Properties predicted by machine learning for real and hypothetical materials (not calculations).

We ran ML-r2SCAN meta-GGA on RuAsSe (P2$_1$/c) and found that its electron polaron binding is 12 meV.

We ran ML-r2SCAN+rVV10 and r2SCAN on BeHgGe$_2$N$_4$ (P2$_1$/c) and found that its electron polaron binding is 38 meV.